ML-r²SCAN gives Ca3MnO4 in R-3m (at 300 K) an anharmonic phonon line width in % of frequency (heat-capacity-weighted average) of 3.25.
ML-r²SCAN predicts that Na7VO6 in Pna21 has a density-of-states mass of conduction electrons of 4.4 mₑ.
ML-r²SCAN predicts that CsRbZnO2 in Ibam has a density-of-states mass md* for holes of 7.4 mₑ.
ML-r2SCAN+rVV10 shifted to the HSE06 gap gives C14H14Br2CsN2O2 in P-1 a direct absorption coefficient at 589 nm of 0.8 per μm.
ML-r2SCAN+rVV10 gives Rb2HgH2F2 in I4/mmm a predicted band-gap energy (incl. SOC) of 2.33 eV.
ML-r2SCAN+U gives Ba3Zr2VO9 in C2/m a Debye temperature θD from the average phonon frequency of 566 K.
ML-r²SCAN predicts that Ag2MnV2Se6 in C2/m has a net spin moment of 0.633 μB per atom.
ML-r2SCAN+rVV10 gives Ca2CdZnBr8 in R3m a cohesive energy of 3.21 eV/atom.